Calculated results with some random noise added

Formula; Symmetry; System; Theory; Remark; Result
baddeleyite-type HfO2; -; (F_{O} + Lu_{Hf}) complex; approximate HSE06 hybrid DFT; -; binding energy (positive if they attract) (F_O(0) + Lu_Hf(-1) → F_O–Lu_Hf(-1)) 0.43 eV
alpha-Al2O3; R-3c; F on O's site next to F on O's site; approximate HSE06 hybrid DFT; -; binding energy (positive if they attract) (Fermi level at the conduction band's bottom) 1.27 eV
anatase TiO2; -; (F_{O} + F_{O}) complex; approximate HSE06 hybrid DFT; -; binding energy (positive if they attract) (between neutral defects) -0.1 eV
SnO2; P42/mnm; Cl migration by the vacancy mechanism, rutile, on O's site, paired with a vacancy of O, charge +1; approximate r2SCAN meta-GGA; The lowest form has the vacancy as far from the guest as the definition allows, so they may repel, and be kept together only by the definition; migration barrier (along [0 0 1]) 4.02 eV